Estimates for ideal, clean interfaces

## LuPd (111) on top of Li₂S (110)
estimated r²SCAN+rVV10 results
remark: this method failed a lab check: work of separation
work of separation W_sep: 1.2 J m⁻²

## Pa-3 MgSe2(100) on Pnma BiF3(010)
estimated r²SCAN+rVV10 results
work of separation W_sep: 0.7 J m⁻²

## Mo₃Ge (100) on top of CdP₂ (010)
estimated r²SCAN+rVV10 results
remark: this method failed a lab check: work of separation
work of separation W_sep: 1.8 J m⁻²

## RuAl₂ (111) on top of K₂O (110)
estimated r²SCAN+rVV10 results
work of separation W_sep: 1.3 J m⁻²

## P6/mmm TaB2(0001) on I41/a CaWO4(101)
estimated r²SCAN+rVV10 results
remark: this method failed a lab check: work of separation
work of separation W_sep: 0.9 J m⁻²

## RbGeI₃ (100) on top of PtGeSe (010)
estimated r²SCAN+rVV10 results
work of separation W_sep: 0.5 J m⁻²

## CoO-terminated PtCoO₂ (011̄1)/Ce (111) interface
estimated r²SCAN+rVV10 results
remark: this method has passed no lab check, and failed one on pairs that react
work of separation W_sep: 4 J m⁻²

## Cu (110) on top of LiGa (111)
estimated r²SCAN+rVV10 results
work of separation W_sep: 1.9 J m⁻²

## RuO₂ (101) on top of LaRh₂ (110)
estimated r²SCAN+rVV10 results
work of separation W_sep: 3 J m⁻²

## InBi (102) on top of VIr₃ (111)
estimated r²SCAN+rVV10 results
work of separation W_sep: 2.2 J m⁻²

## Ho (101̄1) on top of YH₂ (110)
estimated r²SCAN+rVV10 results
work of separation W_sep: 2 J m⁻²

## PtCoO₂ (011̄2)/Sr (111) interface
estimated r²SCAN+rVV10 results
remark: this method has passed no lab check, and failed one on pairs that react
work of separation W_sep: 2.4 J m⁻²

## I4/mmm TiH2(101) on Pmn21 AgCd2GaS4(110)
estimated r²SCAN+rVV10 results
remark: this method failed a lab check: work of separation
work of separation W_sep: 0.7 J m⁻²

## P6/mmm FeSn(10-10) on Pnma IrGe(101)
estimated r²SCAN+rVV10 results
work of separation W_sep: 2.4 J m⁻²

## Ti₄O₅ (100) on top of AgBr (100)
estimated r²SCAN+rVV10 results
remark: this method failed a lab check: work of separation
work of separation W_sep: 1.5 J m⁻²

## Ti (101̄1) on top of MoP₂ (010)
estimated r²SCAN+rVV10 results
work of separation W_sep: 4.7 J m⁻²